Surrogate-model predictions

Within surrogate hybrid DFT (HSE06), the Be–P complex (BeAl–PAl) in 2H-aluminium nitride (remark: shallow levels aren't counted) is found to have an ε(+/-) − Ev of 4.4 eV.

Within ML-hybrid DFT (HSE06), the Y–Zn complex (YGa–ZnGa) in wurtzite gallium mononitride (remark: shallow levels aren't counted) is found to have an ε(0/-) − Ev of 0.4 eV.

Au on Si's site next to F on Si's site in diamond cubic Si [Fd-3m] was studied in ML-estimated hybrid DFT (HSE06) (remark: shallow levels aren't counted), where its ε(+/0) − Ev equals 0.55 eV.

The B–Y complex (BHf–YHf) in o-hafnium(IV) oxide [Pca21] was studied in surrogate hybrid DFT (HSE06) (remark: shallow levels aren't counted), where its ε(2-/3-) − Ev equals 5.62 eV.